Surrogate-model predictions

{"formula": "CuZn(110) on HfSiO4(101) (zircon structure)", "xc": "ML-predicted r2SCAN+rVV10", "remark": "this method failed a lab check: a work of adhesion's change between two substrates", "work of interfacial separation per unit area [J m-2]": 1.16}
{"formula": "R-3 ZnGeO₃(0001)/P3₁21 AlPO₄(0001) interface", "xc": "ML-predicted r2SCAN+rVV10", "interface separation energy [J m-2]": 1.92}
{"formula": "Pm-3m Na3OCl(110) on C2/c LiTa3O8(110)", "xc": "ML-predicted r2SCAN+rVV10", "interface separation energy [J m-2]": 0.63}
{"formula": "I4/mmm In(101) on Fm-3m YH2(111)", "xc": "ML-predicted r2SCAN+rVV10", "interface separation energy [J m-2]": 1.18}
{"formula": "R-3c Ti₂O₃(0001)/Pnma GdAlO₃(110) interface", "xc": "ML-predicted r2SCAN+rVV10", "remark": "this method failed a lab check: work of separation", "interface separation energy [J m-2]": 2.5}
{"formula": "Pm-3m LaCd(110)/P2₁/c Pt₅Se₄(001) interface", "xc": "ML-predicted r2SCAN+rVV10", "interface separation energy [J m-2]": 2.36}
{"formula": "P213 PdGa(100) on P42/mnm TaO2(100)", "xc": "ML-predicted r2SCAN+rVV10", "interface separation energy [J m-2]": 1.1}
{"formula": "Fm-3m TiC(100)/Fm-3m CaF₂(110) interface", "xc": "ML-predicted r2SCAN+rVV10", "remark": "this method failed a lab check: work of separation", "interface separation energy [J m-2]": 0.64}